Estimates for ideal, clean interfaces

Crystal  Functional  Work of separation [J/m²]
WC(101̄1) on NbO(100)  ML-estimated r²SCAN+rVV10  4.4